This document contains no calculations or measurements, only machine-learned estimates of what each named method would give. Some random noise has been added.

At the ML-predicted hybrid DFT (HSE06) level, the capture energy (drop in energy on adding one neutral interstitial to the neutral cluster) for the Ni interstitial attached to a dopant-vacancy complex of composition Ga2V in diamond-cubic Ge (Fd-3m) is about 2.8 eV.
For the pair binding energy (neutral charge states, negative if unbound) of an added vanadium atom on top of the layer and an adsorbed N atom side by side in monolayer MoTe2, ML-predicted hybrid DFT (HSE06) yields 1.28 eV.
Density functional theory with ML-predicted hybrid DFT (HSE06) puts the cluster binding energy (isolated neutral vacancy and dopants minus the neutral cluster) for a vacant site bordered by one Te and two In in substitutional positions in diamond cubic Si at 6.2 eV.
If you need the work of separation for the Pd(111)/cubic perovskite-type KTaO3(110) boundary decorated with H at 3/4 monolayer coverage (remark: this method failed a lab check: a work of adhesion's change between two substrates), ML-predicted r2SCAN+rVV10 gives 0.88 J/m2.
If you need the Eb for neutral pair from neutral constituents (> 0 is attractive) for Pd on Si's site next to interstitial Hf in diamond cubic Si (Fd-3m), ML-predicted hybrid DFT (HSE06) gives 2.0 eV.
In the case of CrB-type VB(101) coated with Au(111), with an amount of H equivalent to 3/4 ML at the boundary (remark: not checked against measurements), the relaxed work of separation (cost per unit area of detaching the film, with the impurity on the more favourable face) from ML-predicted DFT (r2SCAN) is about 0.81 J/m2.
Method: ML-predicted r2SCAN+rVV10; property: relaxed separation energy per unit area; structure: Ru(0001) deposited over 3.3 atoms/nm² of B on C-terminated ζ-Fe2N-type W2C(110) (remark: this method has passed no lab check, and failed one on pairs that react); value: 4.4 J/m2.
Going by ML-predicted hybrid DFT (HSE06), the binding energy (positive if they attract) (between neutral defects) for a manganese–cobalt defect pair (Mn_Si–Co_i) in diamond cubic Si (Fd-3m, no. 227) should be 2.36 eV.
For the Cu_i defect added to the vacancy-centred C2V cluster in diamond-cubic Ge (Fd-3m), ML-predicted hybrid DFT (HSE06) gives the interstitial trapping energy (energy before capture minus energy after, neutral charge states throughout) as 3.5 eV.
[ML-predicted hybrid DFT (HSE06)] The binding energy (positive if they attract) (between neutral defects) for the Hf interstitial next to In on the Ge site in zinc-blende Si0.5Ge0.5 (F-43m, an ordered alloy) is about 1.3 eV.
At the ML-predicted hybrid DFT (HSE06) level, the binding energy (positive if they attract) (between neutral defects) for a defect pair of a Pd interstitial defect and a vacant O site in wurtzite beryllia is 6.92 eV.
The ML-predicted DFT (r2SCAN) value of the dopant segregation energy for S on a host lattice site at the a-TiZrO4/Ge(001) interface (remark: an idealized interface; a learned potential made the glass) is about -1.9 eV.
As for H on S's site next to interstitial H in zinc-blende ZnS (F-43m), the binding energy (positive if they attract) (between neutral defects) with ML-predicted hybrid DFT (HSE06) comes out at 3.36 eV.
Property: complex binding energy (energy released on pairing) for neutral pair from neutral constituents; system: Fe on Cu's site next to interstitial Au in Cu2O (Pn-3m); ML-predicted hybrid DFT (HSE06) value: 2.0 eV.
ML-predicted DFT (r2SCAN) segregation energy per atom (most stable interface position minus a position inside the semiconductor) for the B interstitial placed at the YPb2 (relaxed from COD 1523371)-on-Si(111) interface (remark: an idealized interface): -2.4 eV.
Here the segregation energy per atom (most stable interface position minus a position inside the semiconductor) for the Lu5Si3 (relaxed from COD 7222809)/Si(001) interface with one Na atom in an interstitial position (remark: an idealized interface) is given by ML-predicted DFT (r2SCAN) as about -1.5 eV.
The ML-predicted hybrid DFT (HSE06) prediction for the binding energy (positive if they attract) (between neutral defects) of a Si_{Ge}-Na_{Ge} pair in α-Ge is about -0.09 eV.
